Surrogate-model predictions

According to surrogate r²SCAN+rVV10, a P-6m2 ZrTe(10-10)/I4/m Ba2CaWO6(110) junction (remark: this method failed a lab check: work of separation) has an interfacial work of separation of 0.45 J m⁻².
At the surrogate r²SCAN+rVV10 level, Fm-3m Ir(111) on Fm-3m SrCl2(111) (remark: this method failed a lab check: work of separation) shows an interfacial work of separation of 0.63 J m⁻².
At the surrogate r²SCAN+rVV10 level, a Pnma SrHfO3(101)/F-43m BeTe(100) junction shows an interfacial work of separation of 1.91 J m⁻².
At the surrogate r²SCAN+rVV10 level, a P6/mmm ZrB2(0001)/Pm-3m VIr3(111) junction shows an interfacial work of separation of 6.17 J m⁻².
At the surrogate r²SCAN+rVV10 level, Fm-3m Ni(100) on Fd-3m ScNi2(100) shows an interfacial work of separation of 4.7 J m⁻².
According to surrogate r²SCAN+rVV10, a R-3c LaCuO3(11-20)/Immm Na2PtO2(001) junction (remark: this method failed a lab check: work of separation) has an interfacial work of separation of 1.23 J m⁻².
At the surrogate r²SCAN+rVV10 level, I4/mcm CuAl2(101) on Pm-3m TiIr3(100) shows an interfacial work of separation of 5.07 J m⁻².
At the surrogate r²SCAN+rVV10 level, a Pm-3m ZrRh3(111)/P-6m2 WN(10-10) junction shows an interfacial work of separation of 3 J m⁻².
At the surrogate r²SCAN+rVV10 level, an Im-3m Cr(100)/Pm-3m ZrRh3(111) junction shows an interfacial work of separation of 3.87 J m⁻².
At the surrogate r²SCAN+rVV10 level, a P-3m1 ZrTe2(0001)/P4132 Ta3Al2C(110) junction shows an interfacial work of separation of 1.16 J m⁻².
At the surrogate r²SCAN+rVV10 level, Fdd2 Y3Ge5(001) on P4mm PbTiO3(100) (remark: this method failed a lab check: work of separation) shows an interfacial work of separation of 1.2 J m⁻².
According to surrogate r²SCAN+rVV10, a Fm-3m Pb(111)/P-3m1 TiSe2(0001) junction has an interfacial work of separation of 0.68 J m⁻².
According to surrogate r²SCAN+rVV10, a Pm-3m Ca3SnO(110)/P3121 AlAsO4(01-12) junction has an interfacial work of separation of 2.41 J m⁻².
At the surrogate r²SCAN+rVV10 level, a P-3m1 PdTe2(0001)/Fm-3m Au(111) junction shows an interfacial work of separation of 1.28 J m⁻².
At the surrogate r²SCAN+rVV10 level, P6322 Ni3N(0001) on Fm-3m ScB12(111) shows an interfacial work of separation of 5.53 J m⁻².
At the surrogate r²SCAN+rVV10 level, a Cmcm ZrGe2(001)/Pnna BiNbO4(010) junction (remark: this method failed a lab check: work of separation) shows an interfacial work of separation of 0.67 J m⁻².
At the surrogate r²SCAN+rVV10 level, a Fd-3m HfW2(111)/Fm-3m Cs2GeF6(111) junction (remark: this method failed a lab check: work of separation) shows an interfacial work of separation of 0.96 J m⁻².
According to surrogate r²SCAN+rVV10, a P4/mmm TaRu(111)/P63/mmc C(0001) junction has an interfacial work of separation of 1.32 J m⁻².
According to surrogate r²SCAN+rVV10, F-43m NbFeSb(110) on R-3m BaTiF6(11-20) has an interfacial work of separation of 0.48 J m⁻².
At the surrogate r²SCAN+rVV10 level, a P-6m2 MoP(0001)/Pnma LaAsTe(001) junction (remark: this method failed a lab check: work of separation) shows an interfacial work of separation of 2.45 J m⁻².
According to surrogate r²SCAN+rVV10, a Pnma Co2Si(100)/R-3m LiPb(11-20) junction has an interfacial work of separation of 2.19 J m⁻².
At the surrogate r²SCAN+rVV10 level, a P6/mmm YbSi2(11-20)/P6/mmm YGa2(11-20) junction shows an interfacial work of separation of 2.53 J m⁻².
According to surrogate r²SCAN+rVV10, an Im-3m V(100)/R-3m KNdTe2(0001) junction (remark: this method failed a lab check: work of separation) has an interfacial work of separation of 0.36 J m⁻².
At the surrogate r²SCAN+rVV10 level, P6/mmm MgB2(10-10) on P21/m Ir4Si5(10-1) shows an interfacial work of separation of 3.28 J m⁻².